Estimates, from a fitted model

Columns: ML-estimated phonon thermal conductivity [W m⁻¹ K⁻¹]; ML-estimated formation enthalpy [eV/atom]; ML-estimated volume modulus [GPa]; ML-estimated T_m [K]
SrZn2Bi2 is 1.77, -0.43, 44.5, 1100
chalcopyrite ZnSiSb2 is 11.1, -0.06, 59, 940
ErSbTe is 2.79, -1.19, 68, 1800
Nb0.8Co0.9SbIr0.1 is 3.46, -0.38, 146, 1600
Li1.94In1.53Ag0.424Pt0.106 is 1.59, -0.33, 44.4, 870
ZrFeS3 is 3.86, -1.29, 57, 1500
CuIn0.65Al0.35Te2 is 3.83, -0.38, 46.5, 1100
TbAl2Ga5 is 2.56, -0.35, 74, 910
Ce2Ir1.2Rh1.8Si5 is 4.21, -0.98, 144, 1800
Se5Al2Ta6 is 4.73, -0.67, 63, 1700
TaCoSi is 19.7, -0.67, 235, 2200
Cu0.01Bi2Te0.96O0.04Se2 is 0.68, -0.27, 41.7, 910
NdZr4Al8 is 6.8, -0.58, 104, 1900
YbAsP2 is 4.08, -0.76, 71, 1200
TiGaRu2 is 11.4, -0.66, 234, 2000
Li0.86Ag0.14InTe2 is 1.27, -0.63, 27.1, 960